Surrogate-model predictions

crystal; symmetry; case; theory; remark; result
o-HfO2; Pca21; extra, interstitial C atom next to a Li interstitial; estimated HSE06; shallow levels aren't counted; +1/-1 charge-state transition energy above the VBM 3.5 eV
diamond cubic Si; Fd-3m; nearest-neighbor pair of an extra, interstitial Ni atom and an extra, interstitial C atom; ML-predicted HSE06; shallow levels aren't counted; (0/-1) level measured from the valence band maximum 0.98 eV